Estimates from a network trained on simulations for possibly hypothetical materials:

When rubidium iodate (11-20)/zinc orthostannate (001) [spinel (100)] is calculated with ML-r2SCAN+rVV10 with HSE06 band edges, the valence band offset Ev(film) − Ev(substrate) is -0.6 eV.
We ran ML-r²SCAN on Bi2MnTiO6 in I4mm and found that its average electron effective mass is 0.5 mₑ.
When CaLa2Co2ThO8 in P4/nbm is calculated with ML-HSE06, the predicted band-gap energy is 3.0 eV.
When YZr3O3N3 in I213 is calculated with ML-HSE06, the predicted band-gap energy is 3.3 eV.
We ran ML-r²SCAN on Nb2CuP2PtO4 in C2/m, monoclinic and found that its bare plasma frequency ωpl is 3.1 eV.
When Ag(001) on PbO(001) (litharge structure) is calculated with ML-r2SCAN+rVV10 with HSE06 band edges, the n-type Schottky barrier is 0.6 eV.
We ran ML-r²SCAN on ZnSO4 in F-43m, cubic and found that its hole effective mass is 3 mₑ.
We ran ML-r²SCAN on Sr4Al3VF22 in P-43m, cubic and found that its electronic dielectric constant is 2.1.
When the (11-1) surface of Sr3Ca2Si2N6 in C2/c is calculated with ML-r²SCAN, the ionization energy is 2.2 eV.
We ran ML-r²SCAN on the Sr3Ir–a-HfO2 interface (remark: a learned potential made the glass) and found that its rigid work of separation is 2.4 J/m2.
We ran ML-r2SCAN+rVV10 on monolayer MoTe2 on Mo(111) and found that its unrelaxed W_sep is 1.7 J/m2.
When Al0.95Zr0.05O0.715N0.54 glass is calculated with ML-r²SCAN (remark: a learned potential made the glass), the low-frequency dielectric constant is 10.
We ran ML-r²SCAN on a Pt3PdGeSi(20-1) slab in P2_1/c, monoclinic and found that its work function φ is 5.0 eV.
We ran ML-r²SCAN on La3Y3Sc2Ga9Rh in P63mc and found that its E_f is -0.7 eV/atom.
We ran ML-HSE06 on NaAu2PSe4 in P-1, triclinic and found that its predicted band-gap energy is 1.8 eV.
We ran ML-r2SCAN with HSE06 band edges on Al on Ge's site in Be2SnGeP4 in Pmn21 (remark: further charges may be stable) and found that its (0/-1) level relative to the valence band maximum is 0.0 eV.